Approximate values: calculated results with some random noise added.

The dopant energy at the interface relative to that in bulk In$_{0.5}$Al$_{0.5}$As for As- or P-site Te at the In$_{0.5}$Al$_{0.5}$As-on-InP(001) interface (impurity sheet density 1.43×10¹⁴ cm⁻²), according to approximate hybrid DFT (HSE06), is about -0.15 eV.
If you need the dopant energy at the interface relative to that in bulk In$_{0.5}$Al$_{0.5}$P for substitutional Sc on the Al, Ga or In site at the In$_{0.5}$Al$_{0.5}$P/In$_{0.5}$Ga$_{0.5}$P(001) heterointerface (impurity sheet density 0.78×10¹⁴ cm⁻²), approximate DFT (r2SCAN) gives about -0.06 eV.
The approximate DFT (r2SCAN) value of the segregation energy from bulk Si for substitutional Al on Ge or Si sites at the Si$_{0.75}$Ge$_{0.25}$/Si(001) interface (impurity sheet density 0.84×10¹⁴ cm⁻²) (remark: the alloy is an ordered stand-in) is about -0.2 eV.
Approximate hybrid DFT (HSE06) | C_Ge or C_Si at the Si$_{0.5}$Ge$_{0.5}$/Ge(001) heterointerface (impurity sheet density 1.55×10¹⁴ cm⁻²) (remark: the alloy is an ordered stand-in) | dopant energy at the interface relative to that in bulk Si$_{0.5}$Ge$_{0.5}$ | about 0.0 eV
For a system consisting of P_Ge or P_Si at the Ge/Si$_{0.25}$Ge$_{0.75}$(001) heterointerface (impurity sheet density 1.59×10¹⁴ cm⁻²) (remark: the alloy is an ordered stand-in), the approximate DFT (r2SCAN) segregation energy from bulk Ge is -0.08 eV.
The dopant energy at the interface relative to that in bulk AlAs obtained with approximate DFT (r2SCAN) for Cd in place of Al or Ga at the interface of AlAs on GaAs(001) (0.78×10¹⁴ per cm²) is -0.06 eV.
Method: approximate hybrid DFT (HSE06); property: segregation energy from bulk Si; structure: the Si$_{0.75}$Ge$_{0.25}$/Si(110) interface containing Li interstitials (impurity sheet density 1.19×10¹⁴ cm⁻²) (remark: the alloy is an ordered stand-in); value: about -0.06 eV.
For substitutional Tl on Ge or Si sites at the Si$_{0.5}$Ge$_{0.5}$/Si(111) interface (impurity sheet density 1.95×10¹⁴ cm⁻²) (remark: the alloy is an ordered stand-in), we find the approximate hybrid DFT (HSE06) segregation energy from bulk Si to be about -0.27 eV.
Applied to the Si$_{0.5}$Ge$_{0.5}$/Si(110) interface containing O interstitials (impurity sheet density 0.6×10¹⁴ cm⁻²) (remark: the alloy is an ordered stand-in), approximate DFT (r2SCAN) gives the segregation energy from bulk Si as -0.2 eV.
The segregation energy from bulk Si obtained with approximate hybrid DFT (HSE06) for H as an interstitial at the interface of Si on Si0.75Ge0.25(001) (1.66×10¹⁴ per cm²) (remark: the alloy is an ordered stand-in) is about 0.0 eV.
For the Si-on-Si$_{0.75}$Ge$_{0.25}$(001) heterojunction with Ga incorporated on an interfacial Ge or Si lattice site (impurity sheet density 1.66×10¹⁴ cm⁻²) (remark: the alloy is an ordered stand-in), we find the approximate DFT (r2SCAN) segregation energy from bulk Si to be -0.09 eV.
The approximate DFT (r2SCAN) dopant energy at the interface relative to that in bulk In$_{0.25}$Ga$_{0.75}$As for Ga- or In-site Be at the In$_{0.25}$Ga$_{0.75}$As-on-GaAs(001) interface (impurity sheet density 0.78×10¹⁴ cm⁻²) is about 0.0 eV.
The table lists the approximate hybrid DFT (HSE06) dopant energy at the interface relative to that in bulk Si$_{0.75}$Ge$_{0.25}$ for substitutional C on Ge or Si sites at the Si$_{0.75}$Ge$_{0.25}$/Si(001) interface (impurity sheet density 1.69×10¹⁴ cm⁻²) (remark: the alloy is an ordered stand-in) as about -0.1 eV.
